Approximate values: calculated results with some random noise added.

Modelling Sb in place of As or P at the interface of In0.5Al0.5As on InP(001) (1.43×10¹⁴ per cm²) with approximate DFT-HSE06, one finds that the ΔE for solute transfer (bulk InP → bulk In0.5Al0.5As) is -0.03 eV.
When the hexagonal MoTe2(0001)/SiC(111)B (F-43m) interface is treated with approximate r2SCAN+rVV10 with HSE06 band edges, the conduction band discontinuity ΔE_c (positive if higher in MoTe2) is about -1.5 eV.
Evaluating the association energy (isolated defects minus complex) for P_C[+] + H_i[0] → (P_C–H_i)[+] for the hydrogen–phosphorus complex (H_i–P_C) in cubic diamond (C) with approximate DFT-HSE06 gives about 0.46 eV.
Checked the approximate DFT-r2SCAN Gibbs free energy of grain boundary segregation for the W(Co) alloy at 900 K and got about -1.22 eV.
For reference, the approximate DFT-HSE06 association energy (isolated defects minus complex) for neutral defects for the hydrogen–silicon complex (H_i–Si_As) in GaAs is 2.27 eV.
For hafnium hopping between interstitial positions in AlN (charge state +2), the ΔE_m for migration in the (0 0 1) plane expected from approximate DFT-HSE06 is about 2.44 eV.
Approximate DFT-r2SCAN | manganese substituted for aluminum or gallium at the interface between AlN and the GaN(0001) substrate (at a coverage of 2.85 × 10¹⁴ atoms cm⁻²) (remark: a nearly equal site gives another shift) | change in the band offsets of AlN relative to GaN | about -0.2 eV
The approximate PBE0 data give the (2−/3−) level relative to the valence band maximum for Al on Hf's site next to Ti on Hf's site in monoclinic HfO2 (P21/c) as 5.49 eV.
Estimated ideal work of separation (W_sep) for rhombohedral PtTe(0001) deposited on orthorhombic Ir2Si(001) (approximate r2SCAN+rVV10): about 1.4 J m⁻².
With exchange and correlation described by approximate r2SCAN+rVV10 with HSE06 band edges, the valence band discontinuity ΔE_v (positive if higher in GaSe) for a SbI3/GaSe heterobilayer (remark: this method failed a lab check: barrier for holes) is -0.24 eV.
